Properties predicted by machine learning for known or invented materials (not simulated directly)

ML-DFT-HSE06 run on rhombohedral ScIn3S6 (scandium indium sulfide) in R3 finished: estimated Eg^dir = 2.4 eV
ML-DFT-HSE06 run on monoclinic Ag2ZnSnTe4 (silver zinc tin telluride) in Pc finished: estimated Eg^dir = 1.0 eV
ML-DFT-HSE06 run on cubic Hf(BH4)4 in P-43m finished: estimated Eg^dir = 6.9 eV
ML-DFT-HSE06 run on orthorhombic Li3CoH6 (lithium cobalt hydride) in Pnma finished: estimated Eg^dir = 4.3 eV
ML-DFT-HSE06 run on Sr11V6Sn3As3O36 in P21/c finished: estimated Eg^dir = 1.8 eV
ML-r²SCAN+rVV10 run on CuP4Se4I in Cmce finished: estimated Eg^dir = 1.7 eV
ML-r²SCAN+rVV10 run on monoclinic MnAs2O2 in Cc finished: estimated Eg^dir = 0.9 eV
ML-DFT-HSE06 run on tetragonal LiAlSi2As4 in I-4 finished: estimated Eg^dir = 1.7 eV
ML-DFT-HSE06 run on orthorhombic Ca2ZrO4 (calcium zirconium oxide) in Imma finished: estimated Eg^dir = 5.3 eV
ML-DFT-HSE06 run on monoclinic Tl8CdO4 (thallium cadmium oxide) in C2/m finished: estimated Eg^dir = 1.2 eV
ML-r²SCAN+rVV10 run on monoclinic Cr2SO5 in C2/c finished: estimated Eg^dir = 1.2 eV
ML-DFT-HSE06 run on orthorhombic KBi3O4Cl2 in Cmcm finished: estimated Eg^dir = 3.8 eV
ML-DFT-HSE06 run on tetragonal CdV2O2F8 in P4_32_12 finished: estimated Eg^dir = 5.3 eV
ML-r²SCAN+rVV10 run on HfH13C18Br2O6F in P21/m finished: estimated Eg^dir = 2.7 eV
ML-DFT-HSE06 run on hexagonal RbNiBr3 (rubidium nickel bromide) in P6_3/mmc finished: estimated Eg^dir = 3.7 eV
ML-HSE06+D3 run on La3AgHgP4Se2 in Pmm2 finished: estimated Eg^dir = 0.8 eV
ML-r²SCAN+rVV10 run on orthorhombic YLaSe2Br2 in Pmm2 finished: estimated Eg^dir = 2.5 eV
ML-DFT-HSE06 run on RbZnPS3 in Cmcm finished: estimated Eg^dir = 3.0 eV
ML-r²SCAN+rVV10 run on monoclinic ordered Hf0.5Ti0.5NpIn2Br8 in P2/m finished: estimated Eg^dir = 0.9 eV
ML-DFT-r2SCAN run on RbSmO2 in R-3m (remark: 4f levels left out) finished: estimated Eg^dir = 4.1 eV
ML-r²SCAN+rVV10 run on K2Na2CeS4 in P63mc finished: estimated Eg^dir = 1.4 eV
ML-r²SCAN+rVV10 run on rhombohedral Ba3MnNpSe6 (barium manganese neptunium selenide) in R-3c finished: estimated Eg^dir = 0.9 eV
ML-r²SCAN0 run on orthorhombic Sr7CdAl16O32 (strontium cadmium aluminum oxide) in Fmm2 finished: estimated Eg^dir = 6.8 eV
ML-DFT-r2SCAN run on cubic Ca3Zn2B4RhO14 in Fm-3m finished: estimated Eg^dir = 0.3 eV
ML-r²SCAN+rVV10 run on triclinic C6H13N3O2S in P-1 finished: estimated Eg^dir = 3.8 eV
ML-SCAN run on CdSi9GeAs5 in P63 finished: estimated Eg^dir = 0.5 eV
ML-DFT-HSE06 run on YS3 in C2 finished: estimated Eg^dir = 2.4 eV
ML-DFT-HSE06 run on Ag2PtV2O8 in P-1 finished: estimated Eg^dir = 2.9 eV
ML-DFT-HSE06 run on K2Li2UIn15Te4S12 in P-1 finished: estimated Eg^dir = 1.2 eV
ML-r²SCANh run on orthorhombic La3CuO5 (lanthanum copper oxide) in Pnma finished: estimated Eg^dir = 3.7 eV
ML-DFT-HSE06 run on orthorhombic KScO(OH) in Cmcm finished: estimated Eg^dir = 4.6 eV
ML-GW (G₀W₀@r²SCAN) run on SnCl2·2H2O in P21/c finished: estimated Eg^dir = 6.1 eV